W3(OH)Te5 (P-1)
functional: ML-r2SCAN meta-GGA
formation enthalpy: -0.4 eV per atom

amorphous Al₀.₆₉Si₀.₁₇Hf₀.₁₄O₁.₁₄N₀.₃₄
functional: ML-r2SCAN+rVV10
remark: a learned potential made the glass
E: 162 GPa